* cubic CsPbF3(100) with a cubic CsPbBr3(110) overlayer: ML-r2SCAN+rVV10 (remark: this method failed a lab check) work of separation 0.36 J/m²